ML-r²SCAN+U gives tetragonal BaCo(SeO3)2 (I4/m) an estimated VBM–CBM gap of 3.53 eV.

ML-r2SCAN gives the (010) face of orthorhombic Ca2ZrO4 (Pbca) (from the bulk band edges) a valence band maximum below the vacuum level of 5.97 eV.

ML-r2SCAN predicts that triclinic V2Pd3Au2 (P-1) has an estimated VBM–CBM gap of 0.00 eV.

ML-r2SCAN gives Au2Ga/ZnO(000-1) an interface energy of 0.51 J m⁻².

ML-r2SCAN gives tetragonal Nb3Mo2Ru (I-4m2) an estimated VBM–CBM gap of 0.00 eV.

ML-r²SCAN+rVV10 gives amorphous Si63N37 at 2.685 g/cm³ (remark: a learned potential made the glass) an energy of formation ΔE_f of -0.54 eV per atom.

ML-r²SCAN with HSE06 band edges predicts that the point defect Al_Mg in orthorhombic MgZn2S3 (Imm2) (remark: further charges may be stable) has a trap level E_t − E_v (0/−) of 3.67 eV.

ML-r2SCAN predicts that the point defect Vac_V⁰ in tetragonal VGaOS (P4/nmm) (under vanadium-rich conditions) has an energy of formation of 2.04 eV.

ML-r2SCAN predicts that amorphous Co53B43Si4 (remark: a learned potential made the glass) has an energy of formation ΔE_f of -0.06 eV per atom.

ML-r²SCAN+D4 predicts that the point defect V_Se⁰ in triclinic AlSe2 (P-1) (under selenium-rich conditions) has an energy of formation of 0.75 eV.

ML-r2SCAN predicts that triclinic LiCrAgO2F (P-1) has a hole effective mass m_p* of 4.6 m_0.

ML-r²SCAN+rVV10 predicts that LaNbO4(010) [C2/c] on Si3N4(10-10) [P6_3/m] (remark: this method failed a lab check) has a work of separation W_sep of 2.06 J m⁻².

ML-r²SCAN+rVV10 predicts that Ag8Cd3Sn4TaSe12S4 (Cm) has an estimated VBM–CBM gap of 0.00 eV.

ML-r2SCAN predicts that trigonal Ag2W3Si4 (P-3m1) has a free-carrier plasma frequency of 3.45 eV.

ML-r²SCAN+rVV10 predicts that the (001) face of tetragonal NaSn4O4Br (P4/n) has a surface energy per unit area of 0.25 J m⁻².

ML-r²SCAN+rVV10 predicts that Pb(111) [Fm-3m] on ZrB2(10-11) [P6/mmm] (remark: this method failed a lab check) has a work of separation W_sep of 1.68 J m⁻².

ML-r²SCAN+rVV10 predicts that trigonal Pr2GeI2 (P-3m1) (remark: 4f levels left out) has an estimated VBM–CBM gap of 0.34 eV.

ML-r²SCAN+rVV10 gives amorphous B2O3–SiO2–Y2O3–Al2O3 (27 mol% B2O3, 41.3 mol% SiO2, 17.5 mol% Y2O3, 14.3 mol% Al2O3) (remark: a learned potential made the glass) a tensile modulus of 77 GPa.

ML-r²SCAN, quasi-harmonic to first order gives orthorhombic Ca2MgSn5 (Pbam) an α_V/3 at 300 K (r2SCAN) of 21.2 ×10⁻⁶ K⁻¹.

ML-r2SCAN predicts that hexagonal CaAlAsF2 (P6_3mc) has an ε_s of 11.7.

ML-r2SCAN gives cubic MgCu2Rh (Fm-3m) a shear modulus G of 48.2 GPa.

ML-r2SCAN predicts that PdGe on BAs(001) has an interface energy of 0.80 J m⁻².

ML-r²SCAN+rVV10 predicts that monoclinic MgSbO2Cl (P2_1/m) has a heat of formation of -2.03 eV per atom.

ML-r2SCAN predicts that the (121) face of monoclinic Ca3UN4 (P2/c) has a valence band maximum below the vacuum level of 3.23 eV.

ML-r²SCAN+rVV10 with HSE06 band edges predicts that Fm-3m Li2S(111) on R-3m Bi2Te2S(0001) has a band offset VBM(film) − VBM(substrate) of -0.08 eV.

ML-r²SCAN+rVV10 gives BL Ti2PtSe6 (remark: this method failed a lab check) an ideal work of separation of 0.332 J m⁻².

ML-r²SCAN+rVV10 predicts that bilayer GaSiS (remark: this method failed a lab check) has an ideal work of separation of 0.248 J m⁻².

ML-r²SCAN+rVV10 gives BL Pt2TlS3 (remark: this method failed a lab check) an ideal work of separation of 0.486 J m⁻².

ML-r²SCAN+rVV10 gives amorphous Nb2O5–Y2O3 (86 mol% Nb2O5, 14 mol% Y2O3) (remark: a learned potential made the glass) a ρ of 4.42 g cm⁻³.

ML-r²SCAN+rVV10 predicts that amorphous WO3–B2O3 (76.5 mol% WO3, 23.5 mol% B2O3) (remark: a learned potential made the glass) has a tensile modulus of 36.3 GPa.

ML-r²SCAN+rVV10 predicts that amorphous SiO2–B2O3–Ga2O3 (77.3 mol% SiO2, 19 mol% B2O3, 3.7 mol% Ga2O3) (remark: a learned potential made the glass) has a ρ of 2.20 g cm⁻³.

an ML model of the study of a defect (r²SCAN, against HSE06's band edges) predicts that the point defect H_i in A-type thulium monosilicate (remark: further charges may be stable) has a defect formation enthalpy at mid-gap E_F under the growth conditions most favourable to the defect of 1.27 eV.